Predictions of a model fitted to DFT (not simulated directly)

Compound  Space group  System  Theory  Ionization potential (IP) [eV]
VCaAgO4 (1 2 1) surface  Pnma  -  ML-DFT (r2SCAN)  6.15
SnGa2MgAs4 (1 0 0) surface  I-4  -  ML-r2SCAN+rVV10  5.09
scandium orthoaluminate (ScAlO3)  C2/m  (1 0 0) surface plane  ML-DFT (r2SCAN)  6.70
Ga6B4O15 (1 0 0) surface  Pnn2  -  ML-r2SCAN+rVV10  7.50